Estimated by a model fitted to DFT

Crystal & Symmetry & Case & Method & Remark & Result \\
\hline
zinc-blende GaSb & F-43m & Sb monovacancy directly beside one Ta atom in place of a host Ga atom & ML-predicted HSE06 & shallow levels aren't counted & ε(+1/-1) above the valence band maximum 0.29 eV \\
BN & F-43m & interstitial Au atom in the +1 charge state, zinc-blende & estimated HSE06 & - & migration barrier 1.7 eV \\
zinc-blende GaAs & - & molybdenum substituting for gallium next to a sodium atom occupying a gallium site & ML-estimated HSE06 & - & binding energy with the Fermi level at mid-gap 0.7 eV \\
wurtzite GaN & - & complex of substitutional Cu on the Ga sublattice and La on the Ga site & estimated HSE06 & - & pair binding energy (Cu_Ga(0) + La_Ga(+1) → Cu_Ga–La_Ga(+1)) 0.67 eV \\
o-HfO2 & Pca21 & Mo_Hf substitution next to a Ta_Hf substitution & estimated HSE06 & - & binding energy for Mo_Hf(+2) + Ta_Hf(+1) → Mo_Hf–Ta_Hf(+3) -0.08 eV \\
wurtzite ZnO & - & Zn vacancy paired with an extra, interstitial F atom & ML-estimated HSE06 & - & binding energy (positive if they attract) (between neutral defects) 2.05 eV \\
CuAu-I ordered InGaAs2 & P-4m2 & Si at an In site next to a Li_i interstitial, an ordered alloy & ML-estimated HSE06 & - & neutral complex dissociation energy -0.4 eV \\
cubic In2O3 & - & Fe_i interstitial beside Ge substituting for In & estimated HSE06 & shallow levels aren't counted & transition level above valence band (+2/+1) 2.22 eV \\
HfSiO4 & I41/amd & nearest-neighbour pair of Ag substituting for Hf and Ag occupying one Hf site & surrogate HSE06 & - & energy gain upon Ag_Hf(-2) + Ag_Hf(-2) → Ag_Hf–Ag_Hf(-4) -0.44 eV \\
InGaZnO4 & P2/m & Al on Ga's site next to Al on In's site, an ordered alloy & estimated HSE06 & - & neutral complex dissociation energy 0 eV \\
diamond-cubic Ge & Fd-3m & Zn at a site normally held by Ge directly beside Zn occupying one Ge site & ML-HSE06 & shallow levels aren't counted & -3/-4 ionization level above the VBM 0.7 eV \\
alpha-SnO & - & one F atom in an interstitial position immediately neighbouring an extra Cr atom between lattice sites & ML-estimated HSE06 & shallow levels aren't counted & E(+2/+1) − E_VBM 0.34 eV \\